Neural-network predictions

compound; method; remark; effective work function [eV]
TcSr/ZrO2; ML-r2SCAN; "a learned potential made the glass; this method failed a lab check"; 3.5
largely disordered BaRu on amorphous ZrO2; ML-r2SCAN; "a learned potential made the glass; this method failed a lab check"; 3.5
Ti3Mg/HfSiO4; ML-r2SCAN; "a learned potential made the glass; this method failed a lab check"; 3.7
Ta3La on amorphous ZrO2; ML-r2SCAN; "a learned potential made the glass; this method failed a lab check"; 3.6
Ga3Al/HfSiO4; ML-r2SCAN; "a learned potential made the glass; this method failed a lab check"; 4.1
crystalline TiAlN2 on amorphous HfO2 with 7 O/nm² between them; ML-r2SCAN; "a learned potential made the glass; this method failed a lab check"; 5.6
TiSc/SiO2; ML-r2SCAN; "a learned potential made the glass; this method failed a lab check"; 3.3
PtLu/HfO2; ML-r2SCAN; "a learned potential made the glass; this method failed a lab check"; 3.5
PtCo/SiO2; ML-r2SCAN; "a learned potential made the glass; this method failed a lab check"; 4.8
LaPt/HfO2, with 7 O/nm² at the interface; ML-r2SCAN; "a learned potential made the glass; this method failed a lab check"; 3.8
Cd3Sn/Al2O3; ML-r2SCAN; "a learned potential made the glass; this method failed a lab check"; 4.0
MoPt/HfO2, with 7 O/nm² at the interface; ML-r2SCAN; "a learned potential made the glass; this method failed a lab check"; 5.4
RuV/ZrO2; ML-r2SCAN; "a learned potential made the glass; this method failed a lab check"; 4.1
crystalline WHfC2/Al2O3, with 2 O/nm² at the interface; ML-r2SCAN; "a learned potential made the glass; this method failed a lab check"; 4.8
crystalline Ti3VN4/HfO2; ML-r2SCAN; "a learned potential made the glass; this method failed a lab check"; 3.8
crystalline HfTiC2/SiO2; ML-r2SCAN; "a learned potential made the glass; this method failed a lab check"; 4.5
crystalline Ru3Zn/HfO2; ML-r2SCAN; "a learned potential made the glass; this method failed a lab check"; 4.5
V3Be/SiO2; ML-r2SCAN; "a learned potential made the glass; this method failed a lab check"; 4.0
CdZr on amorphous ZrO2; ML-r2SCAN; "a learned potential made the glass; this method failed a lab check"; 3.7
crystalline Zr3Mo/HfO2; ML-r2SCAN; "a learned potential made the glass; this method failed a lab check"; 3.6
Bi3Mn/Al2O3, with 7 O/nm² at the interface; ML-r2SCAN; "a learned potential made the glass; this method failed a lab check"; 5.2
LuZr/ZrO2, with 7 O/nm² at the interface; ML-r2SCAN; "a learned potential made the glass; this method failed a lab check"; 3.5
Ta3Ni on amorphous HfO2; ML-r2SCAN; "a learned potential made the glass; this method failed a lab check"; 3.8
crystalline AuZrN2 on amorphous HfO2; ML-r2SCAN; "a learned potential made the glass; this method failed a lab check"; 4.2